Compound  Symmetry  Case  Theory  Remark  Result
hexagonal La(0001) on orthorhombic RuGa<sub>2</sub>(001)  -  -  ML-r2SCAN+rVV10 with HSE06 band edges  this method failed a lab check  φ<sub>Bn</sub> 0.8 eV
CsMo<sub>6</sub>Se<sub>7</sub>  R-3, No. 148  -  ML-r2SCAN  -  bulk resistivity at room temperature 279 micro-ohm cm
TiP  I4<sub>1</sub>md, No. 109  (103) slab  ML-r2SCAN  -  surface energy 1.6 J/m²
Sn(SiO<sub>3</sub>)<sub>2</sub>  R-3, No. 148  (0001) slab  ML-r2SCAN+rVV10  -  ionization energy 8.4 eV